Estimated by a model fitted to DFT

Fd-3m LaNi2(110) on R-3m B(01-12) by ML-predicted r2SCAN+rVV10 (remark: this method failed a lab check: work of separation) -> work of interfacial separation 3.65 J/m^2